Machine-learning estimates, not calculations

surrogate HSE06 hybrid DFT run on hexagonal lanthanum sesquioxide, molybdenum substituting for lanthanum paired with chromium in an interstitial position (remark: shallow levels aren't counted) finished: (5+/4+) thermodynamic transition level above the valence band edge = 1.96 eV
ML-estimated HSE06 hybrid DFT run on AlN (aluminium nitride), hafnium substituting for aluminum paired with carbon in an interstitial position (remark: shallow levels aren't counted) finished: (0/1-) thermodynamic transition level above the valence band edge = 3.19 eV